Estimates, from a fitted model

For each compound: ML-estimated lattice constant a [Å]; ML-estimated thermal conductivity k [W/(m K)]; ML-estimated average volume per atom [Å³]; ML-estimated modulus of elasticity [GPa]
hexagonal Sc6NiBi2 (P-62m) | 8.3 4.09 22.3 92
hexagonal TiOsAs (P-62m) | 6.5 5.7 15.03 229
Na3Mg2F7 (I4/mmm) | 4.75 4.78 11.76 86
V4CdCu (F-43m) | 7.1 16.7 14.60 160
hexagonal FeW2N (P63/mmc) | 3.12 18.3 11.68 340
ErCd5Co (P4/mmm) | 5.46 35.8 20.5 90
hexagonal Ga2Nb7 (P-62m) | 5.57 11.7 17.34 145
hexagonal BaCuSb (P63/mmc) | 4.61 2.55 28.8 77
cubic CeGaAu2 (Fm-3m) | 6.3 12.1 20.8 69
full-Heusler HfSiCo2 | 5.93 20.2 12.99 246
cubic Nb2Te (Fd-3m) | 6.8 8.7 20.3 135
Mn3V2Ge3O12 (Ia-3d) | 11.4 4.14 10.89 161
cubic MgGa4O7 (Fd-3m) | 8.3 8.4 10.45 219
cubic Pt0.98W0.02 (Fm-3m) | 4.82 49.1 15.09 167
tetragonal LaSbO4 (P42/mnm) | 5.81 5.3 14.29 139
hexagonal TmH3 (P63/mmc) | 5.30 7.1 9.10 137
tetragonal SmGe3Ru (I4mm) | 4.34 16.3 18.80 119
cubic CsHf1.1W0.9O6 (Fd-3m) | 10.8 1.94 15.71 154
rhombohedral GdAl4CuGe2 (R-3m) | 4.10 17.4 19.03 122
tetragonal Lu12Fe4.6Pb0.4 (I4/mmm) | 9.3 1.72 23.5 77
cubic BiO (Fm-3m) | 4.40 31.0 17.48 82
cubic LiVSrO4 (Fd-3m) | 6.9 2.84 13.21 94
cubic SmV4Pd12 (Im-3) | 7.1 10.7 15.02 189
trigonal Pd17S18 (P3121) | 6.5 10.4 17.21 91